Surrogate-model predictions

At the surrogate r2SCAN+rVV10 level, I-42d SiO2(101) on P63/mmc Na3P(10-10) shows a work of separation of 2.3 J/m2.